Formula & Functional & Interface dipole potential step ΔV [eV] \\
\hline
hexagonal GdInO3(10-10) deposited on cubic Si(111), fit 3 & ML-r2SCAN+rVV10 & -1.56 \\
orthorhombic perovskite SrRuO3(010) deposited on orthorhombic GeAsSe(001) & ML-r2SCAN+rVV10 & 0.30 \\
CsCl-type HoRh(110) deposited on cubic Mg2Ge(110) & ML-r2SCAN+rVV10 & 0.01 \\
orthorhombic perovskite YScO3(001) deposited on cubic SrTiO3(110) & ML-r2SCAN+rVV10 & -0.26 \\